Formula, Functional, Gibbs free energy of grain boundary segregation [eV]
P in Cu at 550 K, ML-r²SCAN, -0.87
Au in Pd at 750 K, ML-r²SCAN, -0.15
Na in Ag at 600 K, ML-r²SCAN, -0.25
iridium containing dissolved molybdenum at 550 kelvin, ML-r²SCAN, -0.16
aluminum containing dissolved chlorine at 550 kelvin, ML-r²SCAN, -1.41
ruthenium containing dissolved yttrium at 450 kelvin, ML-r²SCAN, -1.15
titanium containing dissolved lithium at 900 kelvin, ML-r²SCAN, -0.15
aluminum containing dissolved hydrogen at 750 kelvin, ML-r²SCAN, -0.18